Task: estimate the ML-r2SCAN with HSE06 band edges result for a Sr substitutional on Pb (Sr_{Pb}) in K2Pb(SO4)2 (potassium lead sulfate) (R-3m) (growth conditions most conducive to defect formation) (remark: further charges may be stable).
Answer: defect formation enthalpy with the Fermi energy at midgap 0.06 eV

Task: estimate the ML-DFT-HSE06 result for Cs2CdScBr6 (Fm-3m).
Answer: predicted VBM–CBM gap 0.00 eV

Q: What does an ML model of a dielectric-dependent hybrid with spin–orbit coupling give for PbSnO3/SrZr0.25Ti0.75O3 on KTa0.5Nb0.5O3(001) (remark: this method failed a lab check)?
A: The VBO (PbSnO3 − SrZr0.25Ti0.75O3) is 0.49 eV.

Task: estimate the ML-DFT-r2SCAN result for SrGa4O7 (Pnma).
Answer: predicted VBM–CBM gap 3.39 eV

Task: estimate the ML-DFT-HSE06 result for the (100) surface of SnPSe (Pbcn) (from the bulk band edges).
Answer: IP 5.44 eV

Task: estimate the ML-DFT-r2SCAN result for Al2Cu6Ge4Ir (I-4m2).
Answer: plasma frequency ωp 4.75 eV

Task: estimate the ML-DFT-r2SCAN result for the ZrO2–Cu3Ta interface (remark: a learned potential made the glass; this method failed a lab check).
Answer: WF_eff 4.01 eV

Task: estimate the ML-HSE06 with spin–orbit coupling result for the junction between In0.5625Al0.0625Ga0.375As and In0.5Al0.5P (substrate: GaAs(001)) (remark: this method failed a lab check).
Answer: CBO (In0.5Al0.5P − In0.5625Al0.0625Ga0.375As) 0.51 eV

Task: estimate the ML-r2SCAN+rVV10 result for S-Ge-Se glass (17 at.% Ge and 8 at.% Se, balance S) (remark: a learned potential made the glass).
Answer: ΔEf -0.08 eV atom⁻¹

Q: What does ML-r2SCAN+rVV10 with HSE06 band edges give for Ni3Sn4(001) [C2/m] on Te(10-10) [P3121], fit 2 (remark: this method failed a lab check)?
A: The φBn is 0.33 eV.

Q: What does ML-DFT-r2SCAN give for La3Ir2CuAl3 (P-62m)?
A: The plasma frequency ωp is 3.45 eV.

Q: What does ML-DFT-r2SCAN give for a Cr3Ga/AlGaSb2(001) Schottky contact?
A: The interfacial energy is 1.59 J/m².

Task: estimate the ML-DFT-r2SCAN result for CsYHP3O10 (P-1).
Answer: G 22.7 GPa

Q: What does ML-DFT-HSE06 give for Cu3FSe4 (I-42m)?
A: The predicted VBM–CBM gap is 0.00 eV.

Q: What does ML-DFT-r2SCAN give for Pd6AuZn2 (P-1)?
A: The predicted VBM–CBM gap is 0.00 eV.

Q: What does ML-DFT-r2SCAN give for Si-Ti-O glass (cation ratio Si:Ti = 72:28) (remark: a learned potential made the glass)?
A: The formation energy E_f is -2.94 eV atom⁻¹.

Task: estimate the ML-G0W0 with spin-orbit coupling result for K2CuSb (Pmc21).
Answer: predicted VBM–CBM gap 1.64 eV

Q: What does ML-r2SCAN+rVV10 give for the NbSe2(0001) [P63/mmc]/GaSe(0001) [P-6m2] interface, fit 2 (remark: this method failed a lab check)?
A: The work of separation W_sep is 0.28 J/m².

Task: estimate the ML-DFT-r2SCAN result for Cu2WGa (P4/mmm).
Answer: predicted VBM–CBM gap 0.00 eV

Task: estimate the ML-HSE06 with spin–orbit coupling result for In0.25Ga0.75As0.6875Sb0.3125/In0.9375Ga0.0625As0.75P0.25 on InP(001) (remark: this method failed a lab check).
Answer: VBO (In0.25Ga0.75As0.6875Sb0.3125 − In0.9375Ga0.0625As0.75P0.25) 0.32 eV

Task: estimate the ML-r2SCAN+rVV10 with HSE06 band edges result for CuPd(110) on Al2O3(11−20) (corundum structure).
Answer: φBn 3.63 eV

Task: estimate the ML-r2SCAN+rVV10 result for P4/nmm SrHCl(001) on Fd-3m La2Hf2O7(110) (remark: this method failed a lab check).
Answer: work of separation W_sep 0.37 J/m²

Task: estimate the ML-HSE06 with spin–orbit coupling result for the junction between Hg0.5625Cd0.4375S0.625Se0.375 and AlAs0.375Sb0.625 (substrate: InAs(001)) (remark: this method failed a lab check).
Answer: CBO (AlAs0.375Sb0.625 − Hg0.5625Cd0.4375S0.625Se0.375) 1.39 eV

Q: What does ML-r2SCAN+rVV10 give for CuMoTeO6 (P-421m)?
A: The average electron effective mass is 6.5 m_0.